Machine-learning estimates, not calculations

[surrogate r2SCAN+rVV10] Pnma Cr3C2(001) on Fd-3m MgRh2O4(100) (remark: this method failed a lab check: work of separation): W_sep = 4.1 J/m²
[surrogate r2SCAN+rVV10] ScGe2 (010) [Cmcm]/NbRh3 (100) [Pm-3m]: W_sep = 4.9 J/m²